Properties predicted by machine learning for possibly hypothetical materials (not first-principles results)

compound	symmetry	functional	mean linear thermal expansion at 300 K [ppm/K]
rhombohedral Ba2LaSbO6	R-3	ML-r2SCAN	8